Rough figures, taken from calculations and perturbed at random

When a complex of a boron atom occupying a carbon site and an extra, interstitial carbon atom in 4H-SiC is calculated with approximate HSE06, the energy lowering upon pairing, B_C(-1) + C_i(0) → B_C–C_i(-1) is 0.64 eV.
When Hf occupying one Si site and the N monovacancy on neighbouring sites in β-Si3N4 is calculated with approximate HSE06, the binding energy (positive if they attract) (Hf_Si(0) + v_N(+1) → Hf_Si–v_N(+1)) is 1.77 eV.
We ran approximate HSE06 on a complex of substitutional Cd on the Ga sublattice and F substituting for N in wurtzite GaN and found that its binding energy (positive if they attract) (between neutral defects) is 3.21 eV.
We ran approximate HSE06 on a nearest-neighbor pair of interstitial H and Al on the Si site in orthorhombic Si2N2O and found that its pair binding energy (Al_Si(-1) + H_i(+1) → Al_Si–H_i(0)) is 1.33 eV.
When Y occupying one Al site next to Ti occupying one Al site in α-Al2O3 is calculated with approximate HSE06, the binding energy (positive if they attract) (Ti_Al(-1) + Y_Al(0) → Ti_Al–Y_Al(-1)) is 0.19 eV.
We ran approximate HSE06 on the La_Hf-Y_Hf pair in polar orthorhombic HfO2 and found that its reaction energy gain for La_Hf(-1) + Y_Hf(-1) → La_Hf–Y_Hf(-2) is -0.07 eV.
When Ca on Al's site next to Mg on Al's site in wurtzite AlN [P63mc] is calculated with approximate HSE06, the binding energy when E_F lies at the conduction band's bottom is -0.89 eV.
When the nearest-neighbour configuration of the Sn-on-Si substitution and interstitial C in diamond cubic Si [Fd-3m] is calculated with approximate HSE06, the reaction energy gain for Sn_Si(0) + C_i(+1) → Sn_Si–C_i(+1) is 0.35 eV.
When an extra H atom between lattice sites directly beside the V_In defect in bixbyite In2O3 is calculated with approximate HSE06 (remark: the host may rearrange around v_In–H_i(+1)), the equilibrium binding energy at mid-gap is 1.54 eV.
We ran approximate HSE06 on one Cl atom in place of a host Te atom paired with one Ag atom in place of a host Cd atom at nearest-neighbour distance in cubic CdTe and found that its equilibrium binding energy at mid-gap is 0.83 eV.
We ran approximate HSE06 on the Si_Hf substitutional defect immediately neighbouring N substituting for O in Hf0.5Zr0.5O2 in hafnia's polar orthorhombic form, with Hf and Zr in alternate (001) planes (remark: N_O–Si_Hf(+4) has rearranged away from the named sites) and found that its pair binding energy (N_O(+4) + Si_Hf(0) → N_O–Si_Hf(+4)) is 2.52 eV.